Surrogate-model predictions

We ran ML-r²SCAN on Ni2BeGa (P4/mmm) and found that its estimated E_gap is 0.00 eV.

When Tm4S3 (Cmmm) is calculated with ML-r²SCAN (remark: 4f levels left out), the estimated E_gap is 0.00 eV.

We ran ML-r2SCAN+rVV10 on Rb2Ca(CO3)2 (P1) and found that its estimated E_gap is 4.85 eV.

When NiTe3 (C2/m) is calculated with ML-r2SCAN+rVV10, the estimated E_gap is 0.00 eV.